* Bi₂Al₂GeS₈ [P2₁]: ML-r2SCAN maximum k_t² 4.84 %